Estimates from a network trained on simulations for materials that may not exist.

1. KSbF6 [Fm-3m]: ML-r²SCAN predicted aV (lowest direct gap) -1.43 eV
2. PtVAsO6 [P-31c]: ML-r2SCAN+U predicted aV (lowest direct gap) 0.14 eV
3. Gd6AlGa2CuPbS16 [P-1]: ML-r²SCAN predicted aV (lowest direct gap) -0.90 eV
4. BaMg2In6O12 [P-6]: ML-r²SCAN predicted aV (lowest direct gap) -6.05 eV
5. CrAgGeRuS5 [C2]: ML-r2SCAN+rVV10 predicted aV (lowest direct gap) 0.21 eV
6. Hg16H14CaN2O4 [C2/c]: ML-r2SCAN+rVV10 predicted aV (lowest direct gap) 2.49 eV
7. Sr23Hf2Th2MgTe16O16 [Amm2]: ML-r²SCAN predicted aV (lowest direct gap) 0.73 eV
8. CsTlGe2F6 [C2/c]: ML-r²SCAN predicted aV (lowest direct gap) 1.37 eV
9. Rb2SeO4 [Pnma]: ML-r²SCAN predicted aV (lowest direct gap) -2.90 eV
10. RbNa2NbO4 [P2_1/m]: ML-r²SCAN predicted aV (lowest direct gap) -3.79 eV
11. BPSe3S [P1]: ML-r2SCAN+rVV10 predicted aV (lowest direct gap) 1.90 eV
12. BaGaSbO5 [C2/c]: ML-r²SCAN predicted aV (lowest direct gap) -8.85 eV
13. La3CoWO6Se3 [P6_3/m]: ML-r²SCAN predicted aV (lowest direct gap) 0.57 eV
14. Rb4FeCrO8 [Cm]: ML-r2SCAN+U predicted aV (lowest direct gap) 0.18 eV
15. AgFe3O5 [Pnnm]: ML-r2SCAN+U predicted aV (lowest direct gap) 1.07 eV
16. C10Li14MnN4O8 [P-1]: ML-r2SCAN+rVV10 predicted aV (lowest direct gap) 3.53 eV
17. Ba3Sb2MoO9 [P-3m1]: ML-r2SCAN+U predicted aV (lowest direct gap) 5.10 eV
18. CuCrGeS4 [Imma]: ML-r²SCAN predicted aV (lowest direct gap) -0.54 eV
19. Mg2CdHgSe4 [I-42m]: ML-r2SCAN+rVV10 predicted aV (lowest direct gap) -2.83 eV
20. SrIn2Se4 [Cccm]: ML-r2SCAN+rVV10 predicted aV (lowest direct gap) -0.56 eV
21. NaOF3 [P-1]: ML-r2SCAN+U+rVV10 predicted aV (lowest direct gap) 0.06 eV
22. Cu2HfO4 [I4_1/a]: ML-r²SCAN predicted aV (lowest direct gap) 0.21 eV
23. CaZnCo(PO4)2 [P-1]: ML-r2SCAN+U predicted aV (lowest direct gap) 0.45 eV